Machine-learning estimates, not calculations

We ran ML-estimated r2SCAN+rVV10 on Pm-3m KTaO3(110) on P21/c LaTaO4(100) and found that its work of separation (WoS) is 1.27 J m-2. We ran ML-estimated r2SCAN+rVV10 on a film of rhombohedral barium hexafluorotitanate (11-20) on tetragonal lanthanum copper oxyselenide (102) and found that its work of separation (WoS) is 0.65 J m-2. We ran ML-estimated r2SCAN+rVV10 on a film of bcc tungsten (110) on 1T'-MoTe2 (001) and found that its work of separation (WoS) is 1.64 J m-2. When a film of perovskite calcium stannate (100) on monoclinic lanthanum tantalate (001) is calculated with ML-estimated r2SCAN+rVV10, the work of separation (WoS) is 1.65 J m-2. We ran ML-estimated r2SCAN+rVV10 on a film of fcc lead (100) on tetragonal Cs2HgO2 (101) (remark: this method failed a lab check: work of separation) and found that its work of separation (WoS) is 0.4 J m-2. When a film of tetragonal tantalum arsenide (103) on orthorhombic Ba2ZnSb2 (110) is calculated with ML-estimated r2SCAN+rVV10 (remark: this method failed a lab check: work of separation), the work of separation (WoS) is 0.85 J m-2. We ran ML-estimated r2SCAN+rVV10 on a film of half-Heusler yttrium platinum antimonide (110) on cubic barium oxide (100) and found that its work of separation (WoS) is 1 J m-2. When a film of wurtz-stannite copper zinc silicon sulfide (010) on orthorhombic copper antimony disulfide (001) is calculated with ML-estimated r2SCAN+rVV10, the work of separation (WoS) is 0.82 J m-2. When a film of orthorhombic Hf3AlN (021) on tetragonal pentaniobium trisilicide (100) is calculated with ML-estimated r2SCAN+rVV10, the work of separation (WoS) is 3.95 J m-2. We ran ML-estimated r2SCAN+rVV10 on the fluorite-structured cobalt disilicide (111)–tungsten (110) interface (remark: this method has passed no lab check, and failed one on pairs that react) and found that its interfacial cleavage energy is 4.47 J m-2. We ran ML-estimated r2SCAN+rVV10 on I4/mmm In(001) on Fm-3m ScSe(100) and found that its work of separation (WoS) is 0.9 J m-2. When a film of cubic FeCo (110) on orthorhombic calcium chloride (100) is calculated with ML-estimated r2SCAN+rVV10 (remark: this method failed a lab check: work of separation), the work of separation (WoS) is 0.73 J m-2. When Fm-3m TiN(100) on Pna21 CdP2(100) is calculated with ML-estimated r2SCAN+rVV10 (remark: this method failed a lab check: work of separation), the work of separation (WoS) is 0.72 J m-2. When R3m MoS2(0001) on Cmc21 Bi2SiO5(110) is calculated with ML-estimated r2SCAN+rVV10, the work of separation (WoS) is 0.24 J m-2. When a film of cubic thorium mononitride (111) on tetragonal Mo5Ge3 (101) is calculated with ML-estimated r2SCAN+rVV10, the work of separation (WoS) is 3.47 J m-2. When P63/mmc Cr2AlC(0001) on P4/nmm PbClF(001) is calculated with ML-estimated r2SCAN+rVV10 (remark: this method failed a lab check: work of separation), the work of separation (WoS) is 1.01 J m-2. We ran ML-estimated r2SCAN+rVV10 on Pnma TiSi(210) on Pa-3 MgTe2(100) (remark: this method failed a lab check: work of separation) and found that its work of separation (WoS) is 0.97 J m-2. When Fm-3m Co2MnAl(100) on Pm-3m BaSnO3(110) is calculated with ML-estimated r2SCAN+rVV10 (remark: this method failed a lab check: work of separation), the work of separation (WoS) is 2.63 J m-2. When a film of cubic Co2MnGa (110) on half-Heusler ThNiSn (110) is calculated with ML-estimated r2SCAN+rVV10 (remark: this method failed a lab check: work of separation), the work of separation (WoS) is 2.92 J m-2. We ran ML-estimated r2SCAN+rVV10 on the rock salt-structured titanium carbide (001)–antimony (0001) interface (remark: this method has passed no lab check, and failed one on pairs that react) and found that its interfacial cleavage energy is 0.7 J m-2. When I41/amd Sn(110) on Fm-3m KH(100) is calculated with ML-estimated r2SCAN+rVV10 (remark: this method failed a lab check: work of separation), the work of separation (WoS) is 0.38 J m-2. We ran ML-estimated r2SCAN+rVV10 on a film of cubic TaIr3 (111) on cubic silicon (110) (remark: this method failed a lab check: work of separation) and found that its work of separation (WoS) is 4.09 J m-2. When a film of rock-salt holmium monosulfide (100) on C15 YNi2 (100) is calculated with ML-estimated r2SCAN+rVV10, the work of separation (WoS) is 1.94 J m-2. We ran ML-estimated r2SCAN+rVV10 on the germanium dioxide (110) (rutile type)–tin (100) interface (remark: this method failed a lab check: a work of adhesion's change between two substrates) and found that its interfacial cleavage energy is 0.74 J m-2.